Estimates, from a fitted model

The ML-estimated bandgap of CoK<sub>2</sub>SiO<sub>4</sub> (Pc) (room temperature) is 4.0 eV.